These calculated values have been blurred a little, so none is exact

When F on O's site next to Ti on Hf's site in monoclinic HfO2 in P21/c is calculated with approximate hybrid DFT (HSE06), the binding energy (positive if they attract) (Fermi level at mid-gap) is -0.13 eV.
When Zn on Ga's site next to a vacancy of N in wurtzite GaN in P63mc is calculated with approximate hybrid DFT (HSE06), the binding energy (positive if they attract) (Fermi level at mid-gap) is 1.15 eV.